Q: What does ML-RPBE give for the (0001) surface of Zr3Nb in P63/mmc?
A: The ΔE_Cl (RPBE) is -2.51 eV.

Q: What does ML-r2SCAN+rVV10 give for a Td-WTe<sub>2</sub> contact to SnSe monolayer?
A: The W<sub>ad</sub> (unrelaxed) is 0.35 J/m2.

Q: What does ML-r2SCAN+rVV10 give for a Ti<sub>2</sub>CCl<sub>2</sub> contact to PtTe<sub>2</sub> monolayer?
A: The W<sub>ad</sub> (unrelaxed) is 0.22 J/m2.

Task: estimate the ML-r2SCAN+rVV10 result for Tl<sub>2</sub>InAgTe<sub>3</sub>Se<sub>4</sub> in P-4m2.
Answer: shear modulus μ 11.3 GPa

Task: estimate the ML-r2SCAN with HSE06 band edges result for a Ni atom occupying a vanadium lattice site in LaV<sub>2</sub>O<sub>6</sub>(IO<sub>3</sub>) in Pbcm (remark: further charges may be stable).
Answer: (-/0) level relative to the valence band maximum 2.05 eV

Task: estimate the ML-HSE06 result for a F atom occupying an O lattice site in In<sub>4</sub>Sn<sub>3</sub>O<sub>12</sub> in P1 (remark: further charges may be stable).
Answer: (0/+) level relative to the valence band maximum 2.77 eV

Q: What does ML-r2SCAN+rVV10, averaged at 300 K give for Ag3NdTe3 in R-3?
A: The mean hole effective mass m<sub>h</sub>* is 0.46 m0.

Q: What does ML-r2SCAN give for LaScIr<sub>2</sub> in Fm-3m?
A: The shear modulus μ is 25.5 GPa.

Task: estimate the ML model of a learned potential result for amorphous 38.6Ta<sub>2</sub>O<sub>5</sub>–42.5SiO<sub>2</sub>–18.9Y<sub>2</sub>O<sub>3</sub> (mol%).
Answer: mass density 5.57 g/cc

Task: estimate the ML-r2SCAN result for Na4Y2MgZnF14 in P2/m (remark: without LO-TO splitting).
Answer: top zone-centre optical mode 536 cm⁻¹

Task: estimate the ML-r2SCAN result for crystalline MoN in contact with HfSiO<sub>4</sub> (remark: a learned potential made the glass; this method failed a lab check).
Answer: metal gate effective work function 4.38 eV

Task: estimate the ML-r2SCAN result for Al(NO<sub>3</sub>)<sub>3</sub> in P-3c1.
Answer: bulk modulus K 22.6 GPa

Q: What does ML-r2SCAN give for non-crystalline SiCaBYOxNy (Si:Ca:B:Y = 58:24:11:7, O:N = 52:48) (remark: a learned potential made the glass)?
A: The static relative permittivity ε<sub>r</sub> is 9.5.

Task: estimate the ML-HSE06 with spin–orbit coupling result for the junction between Al<sub>0.125</sub>Ga<sub>0.875</sub>As<sub>0.5625</sub>Sb<sub>0.4375</sub> and CdMgTe (Cd content 12.5%), (001) orientation, at the in-plane lattice constant of Hg<sub>0.3125</sub>Mg<sub>0.6875</sub>Te (remark: this method failed a lab check).
Answer: E<sub>v</sub>(first layer) - E<sub>v</sub>(second layer) 1.30 eV

Task: estimate the ML-r2SCAN with hybrid band edges result for amorphous Ti0.9Al0.1O1.95 on monolayer WSe2 (remark: a learned potential made the glass; this method failed a lab check).
Answer: E<sub>c</sub>(insulator) - E<sub>c</sub>(semiconductor) -0.33 eV

Task: estimate the ML-r2SCAN+rVV10 with HSE06 band edges result for a Sn(101) contact to GaS monolayer (remark: this method failed a lab check).
Answer: Φ<sub>Bn</sub> 0.62 eV